Predictions of a model fitted to DFT for possibly hypothetical materials (not simulated directly)

The (111) surface of Ni2MnIn [Fm-3m] was studied in ML-r2SCAN, where its adsorption energy of H by r2SCAN equals -0.6 eV. amorphous 63.2SiO<sub>2</sub>-21.8ZrO<sub>2</sub>-8.6B<sub>2</sub>O<sub>3</sub>-6.3Ta<sub>2</sub>O<sub>5</sub> (mol%) was studied in ML-r2SCAN (remark: a learned potential made the glass), where its static dielectric constant equals 6.6. tetragonal CaPr<sub>3</sub>Co<sub>7</sub>Si<sub>7</sub> [P4/nmm, No. 129] was studied in ML-r2SCAN, where its shear modulus equals 64 GPa. Within ML-HSE06, FrCd3Ag3Te9O2 [Cm] is found to have an estimated band gap of 0.8 eV. tetragonal Co<sub>2</sub>GaGe [P4/mmm, No. 123] was studied in ML-r2SCAN, where its plasma frequency equals 5.6 eV. orthorhombic Fr<sub>2</sub>Se<sub>3</sub> [Cmc2<sub>1</sub>, No. 36] was studied in ML-r2SCAN and r2SCAN+rVV10, where its static permittivity equals 8. Within ML-r2SCAN+U, triclinic K<sub>2</sub>Co(H<sub>2</sub>V<sub>2</sub>O<sub>7</sub>)<sub>2</sub>·2H<sub>2</sub>O [P-1, No. 2] (remark: without LO-TO splitting) is found to have a top optical phonon of 3473 cm⁻¹. Within ML-r2SCAN on a learned potential's paths, migration of the Hf vacancy in rhombohedral BaHgHf<sub>7</sub>O<sub>16</sub> [R3, No. 146] (ion charge: 2, path: the easiest) is found to have a migration barrier of 2.9 eV. Ge covered by a-Nb<sub>0.6</sub>Sc<sub>0.4</sub>O<sub>1.8</sub>N<sub>0.2</sub> was studied in ML-r2SCAN with hybrid band edges, after melting in r2SCAN (remark: this method failed a lab check), where its electron barrier equals 1.3 eV. ML Sb<sub>2</sub>Te<sub>3</sub> contacted by Ru (10-11) was studied in ML-r2SCAN+rVV10, where its unrelaxed work of separation equals 3.0 J/m². The (010) surface of Sc5CoIn2 [Pbam] was studied in ML-r2SCAN, where its surface energy equals 1.3 J/m². orthorhombic CsCd<sub>2</sub>InS<sub>4</sub> [Pmn2<sub>1</sub>, No. 31] (at 300 K) was studied in ML-r2SCAN, where its isotopically pure lattice thermal conductivity equals 1.2 W/(m K). Within ML-r2SCAN+rVV10, the (100) surface of ScMoSbO6 [P21] is found to have a surface energy of 0.9 J/m². Within ML-r2SCAN, orthorhombic La<sub>2</sub>TlS [Cmcm, No. 63] is found to have a plasma frequency of 2.7 eV. The (10-14) surface of Ca4PoSe3 [R-3m] was studied in ML-r2SCAN+rVV10, where its surface energy equals 0.5 J/m². CuGa2PRh2 [I-4m2] was studied in ML-r2SCAN+rVV10, quasi-harmonic to first order, where its mean linear thermal expansion at 300 K by r2SCAN equals 11 10⁻⁶/K. Within ML-r2SCAN, Ba and Ca on each other's sites in Ba2CaLa6O12 [R-3] (charge: 0) is found to have an energy to exchange two nearby atoms of 0.8 eV. Pm-3m HfRu(110) on I4/mmm Ba2PbO4(112) was studied in ML-r2SCAN+rVV10 with HSE06 band edges (remark: this method failed a lab check), where its electron barrier equals -0.3 eV. triclinic BaCd<sub>3</sub>Mn<sub>4</sub>O<sub>12</sub> [P-1, No. 2] was studied in ML-r2SCAN+U, where its shear modulus equals 75 GPa. hexagonal La<sub>2</sub>Rh<sub>3</sub>C<sub>2</sub> [P6<sub>3</sub>/mmc, No. 194] was studied in ML-r2SCAN, where its plasma frequency equals 3.2 eV. A neutral missing O atom in X1-La<sub>2</sub>SiO<sub>5</sub> (O-rich) was studied in ML-r2SCAN, where its defect formation energy equals 6.0 eV. A neutral missing Ge atom in hexagonal SrAlGe [P-6m2, No. 187] (Ge-rich) was studied in ML-r2SCAN, where its defect formation energy equals 2.0 eV. a NbIr<sub>3</sub> contact on diamond (100) was studied in ML-r2SCAN with HSE06 band edges (remark: this method failed a lab check), where its electron barrier equals 4.4 eV. A (0001)-oriented surface of trigonal SrMnTeO<sub>6</sub> [P312, No. 149] was studied in an ML model of the study of adsorption in HSE06+D4 (starting from r2SCAN's structures), where its adsorption energy of H by HSE06+D4 equals -0.8 eV.